Estimated by a model fitted to DFT

* tetragonal CuAu(001)/cubic iron(II,III) oxide (110): estimated r²SCAN+rVV10 work of separation W_sep 1.81 J m⁻²
* tetragonal dizirconium silicide (211)/body-centered cubic vanadium(100): estimated r²SCAN+rVV10 work of separation W_sep 3.83 J m⁻²
* bct indium(001)/cubic indium phosphide (110): estimated r²SCAN+rVV10 (remark: this method failed a lab check: work of separation) work of separation W_sep 0.92 J m⁻²
* orthorhombic Pd3S(110)/cubic cesium lead chloride (110): estimated r²SCAN+rVV10 (remark: this method failed a lab check: work of separation) work of separation W_sep 0.62 J m⁻²